Properties predicted by machine learning for known or invented materials (not calculations):

According to ML-r2SCAN+rVV10 with HSE06 band edges, polar orthorhombic hafnia-structured ZrO<sub>2</sub>(110) with a Cu(111) overlayer has an electron barrier of 2.25 eV. According to ML-r2SCAN+rVV10 with HSE06 band edges, BeO(10−10) with a Pt(111) overlayer has an electron barrier of 6.16 eV. At the ML-r2SCAN+rVV10 with HSE06 band edges level, LiGaO<sub>2</sub>(100) with a Bi(0001) overlayer shows an electron barrier of 1.79 eV. At the ML-r2SCAN+rVV10 with HSE06 band edges level, Rh(111) on ZrO2(110) (polar orthorhombic hafnia structure) shows an electron barrier of 2.63 eV.